# Properties predicted by machine learning for real and hypothetical materials

Formula	Space group	Theory	Absorption of a small sphere in water (700 to 1350 nm) [μm²/μm³]
rhombohedral Sc4InIr3	R-3m	ML-r2SCAN	5.18
hexagonal TiCo6P4	P-6m2	ML-r2SCAN	3.61
orthorhombic Rh4Sm3Ge4	Immm	ML-r2SCAN	5.61
Rh2ZnSi	Fm-3m	ML-r2SCAN	7.45
orthorhombic Y2RuAuIn4	Amm2	ML-r2SCAN	5.42
monoclinic Sr2Co3AuGe4	C2/m	ML-r2SCAN	6.50
hexagonal Lu5Ga3	P63/mcm	ML-r2SCAN	5.54
tetragonal La2Al3Cu7HgPt8	P42/mmc	ML-r2SCAN	4.44
W6AuPd	Pm-3	ML-r2SCAN	3.26
hexagonal Ba2Te6Ge3	P-62m	ML-r2SCAN	4.17
Pd5Ga2In	Pbam	ML-r2SCAN	4.63
BaAlBi	P63/mmc	ML-r2SCAN	3.96